Estimates from a network trained on simulations:

We ran ML-r2SCAN+rVV10 on Al4In6Sb5Pb5 (Cm) and found that its tensile modulus is 36.4 GPa.
When the (001) surface of BaSi(PO4)2 (C2/m) is calculated with ML-r²SCAN, the occupied surface-state energy relative to the VBM is 0.214 eV.